# ML estimates for possibly hypothetical materials (not calculations)

ML-r2SCAN run on Cs3Hf2Pd2OF15 (space group P4/nmm) finished: predicted energy band gap = 1.0 eV
ML-r2SCAN+rVV10 run on Al3Sb4 (space group R3m) finished: predicted energy band gap = 0.0 eV
ML-r2SCAN run on Zr4Co3Ru (space group P4/mmm) finished: predicted energy band gap = 0.0 eV
ML-r2SCAN+rVV10 run on Cu5Sn4Sb2 (space group P-3m1) finished: predicted energy band gap = 0.0 eV
ML-r2SCAN+U run on Fe8V3O16 (space group Cmc21) finished: predicted energy band gap = 0.7 eV
ML-r2SCAN run on BaLuIO6 (space group P312) finished: predicted energy band gap = 3.0 eV
ML-r2SCAN run on Cr2TiCN2 (space group P-3m1) finished: predicted energy band gap = 0.0 eV
ML-r2SCAN run on La6CoIn (space group C2/m) finished: predicted energy band gap = 0.0 eV